Estimates for ideal, clean interfaces

## Fm-3m Pt(100) on Pm-3m HfIr3(111)
ML-estimated r²SCAN+rVV10 results
work per unit area to separate the interface into two free surfaces: 4.97 J m⁻²

## Ibam V₆Si₅(011) on top of Pnma PdGe(011)
ML-estimated r²SCAN+rVV10 results
work per unit area to separate the interface into two free surfaces: 2.43 J m⁻²

## Pnnm RuAs₂(001) on top of P6₃22 CaTa₄O₁₁(112̄0)
ML-estimated r²SCAN+rVV10 results
work per unit area to separate the interface into two free surfaces: 1.18 J m⁻²

## P4/mmm CuAu(001) on top of R3̄ Y₆WO₁₂(112̄0)
ML-estimated r²SCAN+rVV10 results
remark: this method failed a lab check: work of separation
work per unit area to separate the interface into two free surfaces: 1.42 J m⁻²

## Pm3̄m RuAl(100) on top of P4/mcc NbTe₄(111)
ML-estimated r²SCAN+rVV10 results
work per unit area to separate the interface into two free surfaces: 3.76 J m⁻²

## Fd-3m HfMo2(110) on Fm-3m LiCl(100)
ML-estimated r²SCAN+rVV10 results
remark: this method failed a lab check: work of separation
work per unit area to separate the interface into two free surfaces: 0.79 J m⁻²

## P-6m2 NbN(10-12) on P-6m2 LiPd(10-10)
ML-estimated r²SCAN+rVV10 results
work per unit area to separate the interface into two free surfaces: 3.32 J m⁻²

## Fd-3m LaPt2(111) on P63/mmc Nb2GaC(0001)
ML-estimated r²SCAN+rVV10 results
work per unit area to separate the interface into two free surfaces: 3.62 J m⁻²

## P6₃/mmc Pm(0001) on top of Pm3̄m ZrRu(110)
ML-estimated r²SCAN+rVV10 results
work per unit area to separate the interface into two free surfaces: 3.06 J m⁻²

## I4/mmm Mn₂Au(110) on top of Fm3̄m Co₂MnSi(211)
ML-estimated r²SCAN+rVV10 results
work per unit area to separate the interface into two free surfaces: 3.34 J m⁻²

## Im3̄m Mo(100) on top of P6₃/mmc Ru₂B₃(101̄0)
ML-estimated r²SCAN+rVV10 results
work per unit area to separate the interface into two free surfaces: 5.2 J m⁻²

## film of La(001) on KBr(110) (rock salt structure)
ML-estimated r²SCAN+rVV10 results
remark: this method failed a lab check: a work of adhesion's change between two substrates
reversible work per unit area to separate the interface into two free surfaces: 0.47 J m⁻²

## P6̄m2 NbN(101̄0) on top of F4̄3m GaSb(111)A
ML-estimated r²SCAN+rVV10 results
remark: this method failed a lab check: work of separation
work per unit area to separate the interface into two free surfaces: 0.78 J m⁻²

## Fm-3m TaN(100) on Cmcm Hf3AlN(001)
ML-estimated r²SCAN+rVV10 results
work per unit area to separate the interface into two free surfaces: 3.27 J m⁻²

## R3̄m NaYS₂(0001) on top of F4̄3m AlAs(111)A
ML-estimated r²SCAN+rVV10 results
work per unit area to separate the interface into two free surfaces: 0.56 J m⁻²

## Pnma Nd₂S₃(101) on top of R3̄m RbNdSe₂(101̄1)
ML-estimated r²SCAN+rVV10 results
work per unit area to separate the interface into two free surfaces: 0.68 J m⁻²

## Pd(001) on Re-ended ReB2(0001) (rhenium diboride structure)
ML-estimated r²SCAN+rVV10 results
remark: this method has passed no lab check, and failed one on pairs that react
reversible work per unit area to separate the interface into two free surfaces: 4.56 J m⁻²

## R3̄ Pd₂₀Te₇(011̄2) on top of Pm3̄m ScF₃(110)
ML-estimated r²SCAN+rVV10 results
remark: this method failed a lab check: work of separation
work per unit area to separate the interface into two free surfaces: 0.34 J m⁻²

## I4/mmm OsAl2(001) on R-3m Bi2Te3(0001)
ML-estimated r²SCAN+rVV10 results
work per unit area to separate the interface into two free surfaces: 0.85 J m⁻²

## I4/mmm WSi₂(101) on top of R3̄m TlBiS₂(101̄1)
ML-estimated r²SCAN+rVV10 results
remark: this method failed a lab check: work of separation
work per unit area to separate the interface into two free surfaces: 1.26 J m⁻²

## C2/c ZrMo₂O₈(201̄) on top of I4̄2m Cu₂HgGeS₄(001)
ML-estimated r²SCAN+rVV10 results
work per unit area to separate the interface into two free surfaces: 0.43 J m⁻²

## Pm-3m HoMg(110) on Pm-3m SrHg(111)
ML-estimated r²SCAN+rVV10 results
work per unit area to separate the interface into two free surfaces: 1.58 J m⁻²

## Im3̄m Nb(100) on top of Fddd RuAl₂(111)
ML-estimated r²SCAN+rVV10 results
remark: this method failed a lab check: work of separation
work per unit area to separate the interface into two free surfaces: 3.77 J m⁻²

## R3̄ ZnPtF₆(011̄2) on top of Pm3̄m K₃OI(110)
ML-estimated r²SCAN+rVV10 results
work per unit area to separate the interface into two free surfaces: 0.94 J m⁻²

## film of Pt(111) on S-terminated Ti₂SC(0001) (211 MAX structure)
ML-estimated r²SCAN+rVV10 results
remark: this method has passed no lab check, and failed one on pairs that react
reversible work per unit area to separate the interface into two free surfaces: 1.88 J m⁻²

## P4/mbm Mo₃B₂(100) on top of P2₁/c PrCuS₂(001)
ML-estimated r²SCAN+rVV10 results
remark: this method failed a lab check: work of separation
work per unit area to separate the interface into two free surfaces: 2.33 J m⁻²

## R3̄m Y₂C(101̄4) on top of Fd3̄m HfMo₂(110)
ML-estimated r²SCAN+rVV10 results
work per unit area to separate the interface into two free surfaces: 2.93 J m⁻²

## Pm3̄m LaMg(110) on top of Ia3̄ Gd₂O₃(110)
ML-estimated r²SCAN+rVV10 results
remark: this method failed a lab check: work of separation
work per unit area to separate the interface into two free surfaces: 2.1 J m⁻²

## I4/mcm Nb5Si3(101) on I4/mmm KAgO(101)
ML-estimated r²SCAN+rVV10 results
remark: this method failed a lab check: work of separation
work per unit area to separate the interface into two free surfaces: 1.84 J m⁻²

## Fm-3m RbF(100) on P-4m2 InGaSb2(001) [zincblende (100)]
ML-estimated r²SCAN+rVV10 results
work per unit area to separate the interface into two free surfaces: 0.41 J m⁻²

## P6/mmm YCu5(11-21) on P63/mmc Ru(10-10)
ML-estimated r²SCAN+rVV10 results
work per unit area to separate the interface into two free surfaces: 4.03 J m⁻²

## Pm3̄m MgAu(100) on top of P3̄m1 MgBe₂N₂(101̄1)
ML-estimated r²SCAN+rVV10 results
remark: this method failed a lab check: work of separation
work per unit area to separate the interface into two free surfaces: 0.84 J m⁻²